These calculated values have been blurred a little, so none is exact.

The approximate DFT (r2SCAN) functional places the segregation energy (from the interior of AlAs) for the Mg-on-Al or Mg-on-Ga substitutional defect at the interface of AlAs on (001) GaAs (1.56 × 10¹⁴ atoms per square centimeter) at -0.04 eV.
Next is Zr migration by the interstitial mechanism in Al2O3 (R-3c, corundum, charge +2), where approximate hybrid DFT (HSE06) puts the migration barrier (along [0 0 1]) at 2.46 eV.
Note that the approximate DFT (r2SCAN) migration barrier (in all three dimensions) for O migration by the interstitial mechanism in Si (Fd-3m, diamond-cubic, charge 0) (remark: At the highest saddle the closed shell isn't the lowest electronic state) is 2.14 eV.
In approximate DFT (r2SCAN), the solute-vacancy binding energy (positive if they attract) associated with vacancy-mediated Ag diffusion on the Pt sublattice in fcc Pt is -0.08 eV.
The approximate hybrid DFT (HSE06) value of the binding energy (positive if they attract) (between neutral defects) for the Fe(Ga)-C(N) associate in wurtzite GaN is about 0.9 eV.
The predicted segregation energy (from the interior of GaAs) for the Si-on-Ga or Si-on-In substitutional defect at the interface of In0.25Ga0.75As on (001) GaAs (1.56 × 10¹⁴ atoms per square centimeter), using approximate hybrid DFT (HSE06), is about 0.0 eV.
Going by approximate DFT (r2SCAN), the upper bound on the migration barrier (in all three dimensions) for Sn hopping between interstitial positions in α-quartz GeO2 (charge state +4) (remark: r2SCAN's barrier changed by -0.35 eV from the smaller supercell to the larger, so it may not be converged in the cell's size) should be about 1.92 eV.
Method: approximate hybrid DFT (HSE06); property: binding energy (positive if they attract) (between neutral defects); structure: the In(Ga)-B(Ga) associate in zincblende GaAs; value: about -0.32 eV.
Method: approximate hybrid DFT (HSE06); property: binding energy (positive if they attract) (between neutral defects); structure: Ga on Al's site next to interstitial H in wurtzite AlN (P63mc); value: 0.2 eV.
When ScPt3 (100) on a Ba2PdF6 (100) substrate (remark: this method failed a lab check: work of separation) is treated with approximate r²SCAN+rVV10, the work of separation is 1.40 J/m².
In approximate r²SCAN+rVV10 with HSE06 band edges, the electron barrier from the lower sheet into the upper associated with BiOBr on GaS is -1.70 eV.
For the migration barrier (in all three dimensions) of Na migration by the interstitial mechanism in SiC (F-43m, 3C, charge +1), approximate hybrid DFT (HSE06) yields about 1.8 eV.
The predicted metastable transition level below conduction band (-1/-2) for the Sc(Hf)-C(O) associate in monoclinic ordered Hf0.5Zr0.5O2 (Pc, ordered alloy structure), using approximate hybrid DFT (HSE06), is about 1.99 eV.
For a system consisting of the Na(Zn)-Cl(O) associate in B4 ZnO (remark: a level of Na_Zn may be missing), the approximate hybrid DFT (HSE06) binding energy (positive if they attract) (Cl_O(+1) + Na_Zn(-1) → Cl_O–Na_Zn(0)) is 0.66 eV.
Result for Pb in place of Ge or Si at the interface of Ge on Si(110) (0.8×10¹⁴ per cm²), approximate DFT (r2SCAN) level, segregation energy (from the interior of Ge): -0.05 eV.
As for a CoSi2/CdTe (001) Schottky junction (remark: this method failed a lab check: a barrier's change between two contacts on one III–V crystal; this method failed a lab check: a barrier's change between two nitrides or other such compounds on Si or Ge), the electron barrier with approximate r²SCAN with HSE06 band edges comes out at 0.53 eV.
